Approximate values from a learned model for real and hypothetical materials (not first-principles results):

According to ML-r2SCAN+rVV10, triclinic C3AuH9 [#2] has an estimated electronic band gap E_g with SOC included of 3.77 eV.
At the ML-r2SCAN level, LaMg2AgRh2 [Cmmm] shows an imaginary part of the interband dielectric function at 1.25 eV of 27.9.